Output of a DFT surrogate for possibly hypothetical materials:

ML-r2SCAN run on amorphous Co-B-W (21 at.% B and 8 at.% W, balance Co) (remark: a learned potential made the glass) finished: density = 9.73 g/cm³
ML-r2SCAN+rVV10 run on amorphous Zn-Sn-Ti-O (cation ratio Zn:Sn:Ti = 77:19:4) (remark: a learned potential made the glass) finished: density = 5.83 g/cm³
ML-r2SCAN+rVV10 run on amorphous Al19.3La14.1Ta6.8O45.5N14.4 (remark: a learned potential made the glass) finished: density = 5.60 g/cm³
ML-r2SCAN+rVV10 run on amorphous Ge27Te42Se25S6 (remark: a learned potential made the glass) finished: density = 4.81 g/cm³